These calculated values have been blurred a little, so none is exact

* rutile SnO2, Ta on Sn's site next to Zn on Sn's site: approximate HSE06 binding energy of the 0 complex 0.99 eV
* beta-Ga2O3, single Ga vacancy paired with the Zn_Ga substitutional defect at nearest-neighbour distance: approximate HSE06 (remark: Zn_Ga–v_Ga(-4) may not be converged; Zn_Ga–v_Ga can rearrange into a lower defect; v_Ga can rearrange into a lower defect) binding energy (positive if they attract) (Fermi level at the conduction band's bottom) -0.92 eV
* SiGe, ordered as zinc blende (the real alloy is random), complex of tin in place of one germanium atom and a tin atom occupying a germanium site: approximate HSE06 (remark: Sn_Ge–Sn_Ge(0) can rearrange into a lower defect; Sn_Ge(0) can rearrange into a lower defect) binding energy (positive if they attract) (Fermi level at mid-gap) -0.02 eV
* 3C-SiC, single P atom replacing Si and B at a site normally held by Si side by side: approximate HSE06 binding energy evaluated at the conduction band's bottom 0.7 eV
* α-Al2O3, Y_Al-Zr_Al pair: approximate HSE06 association energy for Y_Al(0) + Zr_Al(0) → Y_Al–Zr_Al(0) 0.59 eV
* HfSiO4 (space group I41/amd), Ti on the Hf site next to a vacancy on the O site: approximate HSE06 E_B (neutral) 0.32 eV
* rock-salt MgO, O monovacancy and the B-on-Mg substitution on neighbouring sites: approximate HSE06 (remark: B_Mg–v_O can rearrange into a lower defect) fixed-charge binding energy for B_Mg(0) + v_O(0) → B_Mg–v_O(0) 1 eV
* β-Si3N4, C on N's site next to interstitial H: approximate HSE06 binding energy (positive if they attract) (between neutral defects) 4.22 eV
* bixbyite In2O3 (space group Ia-3), first-neighbour pair formed by Ti on the In sublattice and a single O interstitial: approximate HSE06 binding energy for E_F pinned at the host's own trapped hole's level -0.29 eV
* α-quartz SiO2, As on Si's site next to S on O's site: approximate HSE06 binding energy evaluated at mid-gap 1.19 eV
* bulk 2H-WS2, chlorine substituting for sulfur paired with niobium in place of one tungsten atom: approximate HSE06 equilibrium binding energy at the conduction band's bottom 0.5 eV
* hexagonal La2O3, interstitial O next to interstitial O: approximate HSE06 binding energy for O_i(0) + O_i(0) → O_i–O_i(0) -0.59 eV